To the reader: each result here is what a machine-learned model estimates the named functional would give, not a calculation or measurement. Some random noise has been added.

With exchange and correlation described by ML-predicted HSE06 hybrid DFT, the binding energy of the complex (neutral defects, energy cost of separating the pair) for a Se substitutional paired with a W substitutional in germanium (Ge) is 1.7 eV.
ML-predicted HSE06 hybrid DFT interstitial-to-cluster binding energy for a single Zn interstitial bound to a dopant-vacancy complex of composition Ga4V in diamond cubic Si (Fd-3m) (remark: all defects neutral): about 2.94 eV.
The ML-predicted HSE06 hybrid DFT result for the neutral-interstitial binding energy of Nb at an interstitial site bound to a dopant-vacancy complex of composition Ge2V in Si is 3.0 eV.
As for one N atom in an interstitial position added to a vacant site bordered by four Zn in substitutional positions in diamond-cubic Ge (Fd-3m), the trapping energy (energy released when the neutral cluster binds one more neutral interstitial) with ML-predicted HSE06 hybrid DFT comes out at 3.93 eV.
For a system consisting of the Mn interstitial attached to a cluster of one Sn substituted next to a vacancy in Ge, the ML-predicted HSE06 hybrid DFT interstitial trapping energy (energy before capture minus energy after, neutral charge states throughout) is 3.0 eV.
If ML-predicted HSE06 hybrid DFT is used for a complex of one vacancy and two C and two Se on adjoining lattice sites in diamond-cubic germanium (Fd3̄m), the resulting total association energy (energy released when the vacancy and all dopants come together, all species neutral) is 4.88 eV.
Method: ML-predicted HSE06 hybrid DFT; property: binding energy (positive if they attract) (between neutral defects); structure: La on Ge's site next to La on Ge's site in zinc-blende SiGe (F-43m, an ordered alloy); value: 1.7 eV.
The interstitial-to-cluster binding energy that ML-predicted HSE06 hybrid DFT assigns to Ni at an interstitial site held at a vacancy with one Bi on neighbouring lattice sites in silicon (remark: all defects neutral) is 3.09 eV.
The binding energy E_b (> 0 is attractive) for neutral pair from neutral constituents obtained with ML-predicted HSE06 hybrid DFT for interstitial Sc next to interstitial W in diamond cubic Si (Fd-3m) is about 1.3 eV.
At the ML-predicted HSE06 hybrid DFT level, the pair binding energy (neutral pair from neutral constituents, energy released on pairing) for the W-Ni pair (W_i–Ni_Si) in zinc-blende Si0.5Ge0.5 (an ordered alloy) is 1.97 eV.
Modelling a substitutional Sb impurity neighboring a substitutional Cr impurity in diamond cubic Si with ML-predicted HSE06 hybrid DFT, one finds that the binding energy (neutral pair from neutral constituents, positive means attraction) is 1.6 eV.
ML-predicted HSE06 hybrid DFT | Cd on Ge's site next to O on Ge's site in diamond-cubic Ge (Fd-3m) | association energy for neutral pair from neutral constituents (positive if bound) | 2.0 eV
